formula & symmetry & case & theory & remark & result \\
\hline
1L MoS$_{2}$ on a Ta(110) electrode & - & - & ML-r2SCAN+rVV10 with HSE06 band edges & this method failed a lab check & φ$_{Bn}$ 0.88 eV \\
Ir & P6$_{3}$/mmc, hexagonal & dilute Ba impurity & ML-DFT-r2SCAN & - & E$_{sol}$ relative to the pure solute element 5.42 eV \\
KBaLi2PH2 & P-1 & - & ML-r2SCAN+rVV10 & - & estimated energy gap 1.66 eV \\
ErAu on α-Ga2O3(0001) & - & - & ML-r2SCAN with HSE06 band edges & this method failed a lab check; 4f levels left out & φ$_{Bn}$ -0.04 eV \\
Na$_{3}$HgO$_{2}$ & Immm, orthorhombic & $\mathrm{V_{O}}^{0}$, O-rich & ML-DFT-r2SCAN & - & ΔE$_{f}$ 2.37 eV \\
MAX-phase Ti$_{2}$GaN(0001)/InSe(0001) (P-6m2) stack & - & - & ML-r2SCAN+rVV10 with HSE06 band edges & this method failed a lab check & φ$_{Bn}$ 0.67 eV \\
NaAlO$_{2}$ & Ia-3d, cubic & - & ML-DFT-r2SCAN & - & ε(0) 6.43 \\
LaAg$_{2}$Bi & P4/mmm, tetragonal & - & ML-DFT-r2SCAN & - & shear modulus 22.7 GPa \\
CaMg$_{28}$TiTeO$_{33}$ & P2/m, monoclinic & - & ML-DFT-HSE06 & - & high-frequency dielectric constant 3.24 \\
AuTl$_{2}$K$_{3}$F$_{12}$ & R-3m, rhombohedral & - & ML-DFT-r2SCAN & - & estimated energy gap 2.31 eV \\
Sc3In2Fe5Sb5O25 & I212121 & - & ML-r2SCAN+U & - & shear modulus 72 GPa \\
monoclinic MnPS$_{3}$(001) covered by cubic La$_{2}$O$_{3}$(110) & - & - & ML-r2SCAN+rVV10 with HSE06 band edges & - & VBM of La$_{2}$O$_{3}$ relative to MnPS$_{3}$ 1.23 eV \\
Ti2Sn3Mo3O8 & P-6m2 & - & ML-r2SCAN+U & without LO-TO splitting & highest Γ-point phonon frequency 665 cm-1 \\
SbOF3 & Immm & - & ML-r2SCAN+rVV10 & - & bulk modulus B 39.1 GPa \\
Ag$_{6}$Hg$_{3}$As$_{4}$S$_{12}$ & R3, rhombohedral & - & ML-DFT-r2SCAN & - & bulk modulus B 40.3 GPa \\
La2ZnTePd3Pt2(21-31) surface & P-62m & - & ML-DFT-r2SCAN & - & surface energy 1.01 J m⁻² \\
KMnF$_{3}$ & P3m1, trigonal & - & ML-DFT-HSE06 & - & high-frequency dielectric constant 2.13 \\
Li3La6TaP2O18 & P-1 & - & ML-r2SCAN+U & - & formation energy per atom -3.34 eV per atom \\
CaSiO$_{3}$ & Pm-3m, cubic & (221) surface plane & ML-r2SCAN+rVV10 & - & E$_{vac}$ − E$_{VBM}$ 6.66 eV \\
Mn & I-43m, cubic & dilute Ga impurity & ML-DFT-r2SCAN & - & E$_{sol}$ relative to the pure solute element -0.76 eV \\
indium zinc oxide glass (Zn/(In+Zn) = 0.41) & - & - & ML-r2SCAN+rVV10 & a learned potential made the glass & per-atom formation energy -1.68 eV per atom \\
HfZrRe$_{4}$Al$_{2}$ & P4/mmm, tetragonal & (312) surface plane & ML-DFT-r2SCAN & - & surface energy 2.39 J m⁻² \\
Hf in hcp Co at 650 K & - & - & ML-DFT-r2SCAN & - & ΔG$_{seg}$ (bulk → GB) -0.67 eV \\
Ge2InN & P63/mmc & neutral Ge vacancy, Ge-rich & ML-DFT-r2SCAN & - & ΔE$_{f}$ 0.79 eV \\
Ti-terminated TiB$_{2}$(0001) covered by Ag(111) & - & - & ML-r2SCAN+rVV10 & this method failed a lab check & work of separation (WoS) 3.38 J m⁻² \\
RuHSeS & P3m1, trigonal & - & ML-r2SCAN+rVV10 & - & estimated energy gap 0.07 eV \\
K$_{x}$Na$_{1-x}$NbO$_{3}$ (x = 0.5)/AgTaO$_{3}$ heterojunction, (001) orientation, at the in-plane lattice constant of LSAT & - & - & an ML model of a dielectric-dependent hybrid+SOC & this method failed a lab check & CBM of AgTaO$_{3}$ relative to K$_{0.5}$Na$_{0.5}$NbO$_{3}$ 0.74 eV \\
fcc Al(110)/cubic MgS(100) stack, lattice match 2 & - & - & ML-r2SCAN+rVV10 with HSE06 band edges & this method failed a lab check & φ$_{Bn}$ 1.26 eV \\
monoclinic Pt$_{5}$Se$_{4}$(10-2) on InSe(0001) (P-6m2) & - & - & ML-r2SCAN+rVV10 & this method failed a lab check & work of interfacial separation 0.36 J m⁻² \\
amorphous SiO2/HfO2 with an oxide layer of 50% Sr and 50% V & - & - & ML-DFT-r2SCAN & a learned potential made the glass; this method failed a lab check; the HfO2 is largely crystalline & V$_{t}$ shift -0.622 V \\
Ca$_{7}$Cd$_{4}$As$_{4}$Te$_{5}$ & R-3m, rhombohedral & $\mathrm{V_{Te}}^{0}$, Te-rich & ML-r2SCAN+rVV10 & - & ΔE$_{f}$ 4.48 eV \\
LiLuMg$_{2}$Cd$_{4}$Te$_{8}$ & P-3m1, trigonal & - & ML-r2SCAN+rVV10 & - & m$_{e}$* 0.29 mₑ \\